Surrogate-model predictions

When V(110) on top of YAlO$_{3}$(001) is calculated with estimated r²SCAN+rVV10 (remark: this method failed a lab check: work of separation), the work of interfacial separation is 2.34 J/m².
We ran estimated r²SCAN+rVV10 on AgCoO$_{2}$(0001) on top of SiS$_{2}$(100) and found that its work of interfacial separation is 0.62 J/m².
We ran estimated r²SCAN+rVV10 on P-42m AgIn5Se8(001) on Fm-3m CaSe(100) and found that its work of interfacial separation is 0.57 J/m².
When Ir(100) on top of Sr$_{2}$TiO$_{4}$(001) is calculated with estimated r²SCAN+rVV10 (remark: this method failed a lab check: work of separation), the work of interfacial separation is 1.32 J/m².
When PtS(101) on top of CaO(100) is calculated with estimated r²SCAN+rVV10, the work of interfacial separation is 0.75 J/m².
When NdPt$_{2}$(110) on top of RbDyO$_{2}$(10$\bar{1}$4) is calculated with estimated r²SCAN+rVV10 (remark: this method failed a lab check: work of separation), the work of interfacial separation is 1.38 J/m².
We ran estimated r²SCAN+rVV10 on RbAlF$_{4}$(001) on top of HfO$_{2}$(001) [Pbca] and found that its work of interfacial separation is 0.28 J/m².
We ran estimated r²SCAN+rVV10 on ZrS(001) on top of ZrSe$_{3}$(001) (remark: this method failed a lab check: work of separation) and found that its work of interfacial separation is 1.04 J/m².